Estimated by a model fitted to DFT

| Formula | Space group | System | Functional | Remark | Result |
|---|---|---|---|---|---|
| SiC | F-43m | Ta migration by the vacancy mechanism, 3C, on Si's site, paired with a vacancy of Si, charge +1 | ML-r²SCAN | - | migration barrier 5.87 eV |
| alpha-aluminum(III) oxide | R-3c | Fe on the Al site complexed with Sr on the Al site (FeAl–SrAl) | ML-predicted HSE | - | binding energy E_b ((Fe_Al–Sr_Al)^{2-} formed from Fe_Al^{-} + Sr_Al^{-}, positive = bound) -0.24 eV |
| HfO2 | Pca21 | As migration by the interstitial mechanism, polar orthorhombic, charge +3 | ML-HSE | - | migration barrier 2.44 eV |
| ordered Hf0.5Zr0.5O2 | Pc | B on the Zr site complexed with K on the Hf site (BZr–KHf), ordered alloy phase | ML-estimated HSE | - | binding energy E_b (neutral pair from neutral constituents, positive = bound) 2.24 eV |
| beta-gallium sesquioxide | C2/m | Ag on the Ga site complexed with Hf on the Ga site (AgGa–HfGa) | ML-predicted HSE | - | binding energy E_b (E_F at the CBM, positive = bound) 0.98 eV |
| monoclinic ZrO2 | P21/c | Ga on Zr's site next to Sn on Zr's site | ML-predicted HSE | - | binding energy E_b (E_F at midgap, positive = bound) 0.17 eV |
| h-boron nitride | P63/mmc | interstitial H atom complexed with an interstitial Ni atom (H_i–Ni_i) | estimated HSE | - | binding energy E_b ((H_i–Ni_i)^{2+} formed from H_i^{+} + Ni_i^{+}, positive = bound) -1.01 eV |
| hexagonal lanthanum sesquioxide | P-3m1 | Ga on the La site complexed with Ga on the O site (GaLa–GaO) | ML-HSE | shallow levels aren't counted | (3-/4-) thermodynamic transition level above the valence band edge 4.95 eV |
| α-quartz silicon(IV) oxide | - | C on the O site complexed with Nb on the Si site (CO–NbSi) | ML-HSE | shallow levels aren't counted | (-/2-) thermodynamic transition level above the valence band edge 7.13 eV |
| C (carbon) | Fd-3m | substitutional In impurity complexed with a substitutional Sn impurity (InC–SnC) | ML-estimated HSE | shallow levels aren't counted | (2+/+) thermodynamic transition level above the valence band edge 0.03 eV |
| molybdenite (moly disulfide) | P63/mmc | Al on the Mo site complexed with Cl on the S site (AlMo–ClS) | surrogate HSE | - | binding energy E_b ((Al_Mo–Cl_S)^{0} formed from Al_Mo^{-} + Cl_S^{+}, positive = bound) 1.02 eV |
| Si (elemental silicon) | - | substitutional Ag impurity complexed with a substitutional Sb impurity (AgSi–SbSi) | ML-predicted HSE | shallow levels aren't counted | (0/-) thermodynamic transition level above the valence band edge 0.79 eV |